Approximate values from a learned model for materials that may not exist (not calculations).

ML-DD-RSH-CAM run on RbAgSe₄ (P2₁2₁2₁), P_Se (remark: further charges may be stable) finished: (0/-1) thermodynamic transition level above the valence band edge = 1.3 eV
ML-r²SCAN+rVV10 run on amorphous Hf38Y32Zr30 oxide (remark: a learned potential made the glass) finished: Young's modulus = 135 GPa
ML-r2SCAN run on amorphous Al40Sr33Ga27 oxide (remark: a learned potential made the glass) finished: estimated E_gap (incl. tail states) = 3.6 eV
ML-r2SCAN run on Ba₃SrMgTa₃Nb₁₃O₃₈ (P3̄m1), (0001) facet finished: specific surface energy = 1.0 J/m2